Properties predicted by machine learning for known or invented materials (not first-principles results).

Q: What does ML-r2SCAN meta-GGA give for the (105) surface of BaNi5B2 in Immm?
A: The surface energy is 1.28 J/m2.